Estimates, from a fitted model

For each compound: ML-estimated lattice thermal conductivity [W/(m K)]; ML-estimated bulk modulus B [GPa]; ML-estimated mean atomic volume [Å³]; ML-estimated shear modulus [GPa]; ML-estimated highest Γ-point phonon frequency [meV]
Li2PtSe2 2.62 46 18.6 17 41.3
CeB0.7Si0.3Pt3 3.50 160 16.5 63 64.6
Ca3SbAs 1.65 42 29 27 28.8
CuGaSeO 2.59 72 16.0 29 75.3
KTbTe2 (R-3m) 1.92 30 35 18 18.8
Sr5Si2As6 1.36 47 28 27 50.2
La0.89Fe3.76Ni0.24Sb12.02 1.40 90 22 58 31.2
Bi2FeTe (No. 204) 1.24 41 27 18 20.4
Yb0.94Fe4As0.02Sb12.05 (No. 204) 1.24 90 22 53 32.4
NaZn5Hg5Sb7 0.51 45 26 13 22.9
Pb0.64Sn0.36S 0.78 44 25 26 23.7
PdSb6As 1.26 62 26 25 23.0
TiCd2Sb2 1.48 58 25 27 29.6
RuSb2Ge0.41Te0.59 1.87 90 23 49 31.0
Ca5Ga2Sb6 1.20 44 29 25 29.1
FeGeTe3 1.72 33 27 17 35.0
Pd2FeSn 2.40 150 15.5 37 22.4
AlMoRu2 10.2 260 14.0 120 38.5
Rh0.8ZnSb0.2Al0.8 2.87 140 14.9 61 45.7
BaLi1.96Ag0.04GeSe4 1.08 36 25 18 47.9
K6Ba3Na3AlSb6 0.52 22 36 13 31.8
Ni2Bi6Te11 0.85 35 30 18 19.6
Ta0.81NiSb0.5As0.5 3.98 150 16.5 59 34.7
Nb2NiSe5 3.22 54 20 26 37.4
Hf(AgAs)2 1.57 90 19.5 34 27.6
CoSi0.7Ge0.3 6.4 200 11.5 100 53.5
Pb0.9Sn0.1S 1.04 50 26 28 14.3
MgBiSb2 1.71 38 30 17 24.7
CeIrAl (No. 216) 4.87 110 20 36 38.5
Mn23P6 8.1 120 12.3 71 52.7
Ag0.002Cu0.008Bi2TeSe2 0.79 41 30 20 19.9
CsBe2As2 3.64 42 22 32 65.7